# Output of a DFT surrogate for possibly hypothetical materials

We ran ML-r2SCAN+rVV10 on Al2BaTe4 (0001) (space group R-3m) and found that its surface energy per unit area is 0.1 J m-2. We ran ML-r2SCAN meta-GGA on the ZrO2–crystalline Ta3HfN4 interface, with 2 O/nm² at the interface (remark: a learned potential made the glass; this method failed a lab check) and found that its effective gate work function φm,eff is 4.2 eV. We ran an ML model of a learned potential on amorphous La51Al38Si11 oxide and found that its mass per unit volume is 4.8 g cm⁻³. When the (100) surface of NiPdAs4 (space group P21/c) is calculated with ML-r2SCAN meta-GGA, the surface energy per unit area is 0.9 J m-2. We ran ML-r2SCAN+rVV10 on AlMgO2 (0001) (space group R-3m) and found that its work function is 4.0 eV. We ran ML-r2SCAN meta-GGA on amorphous Zr63Ba33Mo4 (remark: a learned potential made the glass) and found that its density (d) is 5.3 g cm⁻³. We ran ML-r2SCAN meta-GGA on a magnesium substitutional on tin (MgSn) in O2Sn (space group P42/mnm) (remark: further charges may be stable) and found that its charge-state transition level (0/−) referenced to the VBM is 0.8 eV. When Br6CoKY (space group P1) (at 300 K) is calculated with ML-r2SCAN+U+rVV10, the lattice thermal conductivity without isotope scattering is 0.5 W/m·K. We ran ML-r2SCAN meta-GGA on Cu2MoO4 (space group I41/amd) and found that its ε∞ is 6.0. When spinel Co2MgO4 is calculated with ML-r2SCAN, quasi-harmonic to first order, the mean linear thermal expansion coefficient at 300 K from r2SCAN is 5 ppm/K. When Na2EuBiS4O16 (space group P-1) is calculated with ML-r2SCAN meta-GGA, the E_form is -1.9 eV atom⁻¹. When AsIrLa (210) (space group Pnma) is calculated with an ML model of the study of adsorption in HSE06 (starting from r2SCAN's structures), the H adsorption energy (HSE06) is -0.7 eV. We ran ML-r2SCAN meta-GGA on amorphous 56.4TiO2·28.2Sc2O3·15.4MgO (remark: a learned potential made the glass) and found that its ΔEf is -3.1 eV atom⁻¹. We ran an ML model of the study of adsorption in HSE06 (starting from r2SCAN's structures) on PtY (101) (space group P4/mmm) and found that its ΔE_ads(CO) at the HSE06 level is -1.3 eV. We ran ML-r2SCAN on a learned potential's paths on Al migration by the interstitial mechanism in ZnScAlO4 (space group Cmcm) (charge: 2, path: the easiest) and found that its migration energy is 1.2 eV. When amorphous Si0.51Al0.39Zr0.1O1.268N0.358 is calculated with ML-r2SCAN with HSE06's shift (remark: a learned potential made the glass; this method failed a lab check), the estimated Eg (Tauc) is 4.5 eV. We ran ML-r2SCAN with HSE06 band edges on Bi on GaN(000-1) (remark: this method failed a lab check) and found that its electron Schottky barrier is 1.6 eV. We ran ML-r2SCAN meta-GGA on a neutral tantalum monovacancy (v(Ta)) in SiTaV (space group P4/nmm) (Ta-rich) and found that its E_f is 3.5 eV. We ran ML-r2SCAN+rVV10 on Br6GaHo (space group C2/m) and found that its average electron effective mass is 0.7 mₑ. We ran ML-r2SCAN meta-GGA on AgTi2 (space group Fd-3m) (remark: without LO-TO splitting) and found that its top zone-centre optical mode is 272 cm⁻¹. When Rh(111) on β-gallia-structured Al2O3(100) is calculated with ML-r2SCAN+rVV10 with HSE06 band edges, the electron Schottky barrier is 3.0 eV. We ran ML-HSE06, on the structure from r2SCAN+rVV10 on MoO16W7 (space group P-6m2) and found that its optical dielectric constant ε∞ calculated with HSE06 is 7.3. We ran ML-HSE06 with spin–orbit coupling on ZnS0.25Se0.75/GaAs0.8125Sb0.1875 on GaAs(001) (remark: this method failed a lab check) and found that its ΔEc (GaAs0.8125Sb0.1875 relative to ZnS0.25Se0.75) is -0.1 eV. When amorphous Al0.8K0.2O0.867N0.289 is calculated with ML-r2SCAN+rVV10 (remark: a learned potential made the glass), the Young's modulus is 116 GPa. We ran ML-r2SCAN with HSE06's shift on amorphous Bi57Ta37Zn6 oxide (remark: a learned potential made the glass; this method failed a lab check) and found that its estimated Eg (Tauc) is 3.8 eV. We ran ML-r2SCAN+U+rVV10 on BiMg6O9Sc (100) (space group P21/m) and found that its E_vac − E_VBM is 4.6 eV. We ran ML-r2SCAN meta-GGA on amorphous Zr72Ni7B21 (remark: a learned potential made the glass) and found that its energy of formation is -0.2 eV atom⁻¹. When the HfO2–MoPb interface is calculated with ML-r2SCAN meta-GGA (remark: a learned potential made the glass; this method failed a lab check), the effective gate work function φm,eff is 4.2 eV. We ran ML-r2SCAN+rVV10 on In3Si6Te2 (space group P63/mcm) and found that its rigidity modulus is 21 GPa. When Co3SeY6 (space group P21/m) is calculated with ML-r2SCAN meta-GGA, the estimated energy gap is 0.0 eV. When La2Ti3O9 (space group P63/m) is calculated with ML-r2SCAN meta-GGA, the ε∞ is 4.2. We ran ML-r2SCAN+rVV10 on amorphous Ca63Co37 oxynitride with 5% N (remark: a learned potential made the glass) and found that its density (d) is 3.8 g cm⁻³.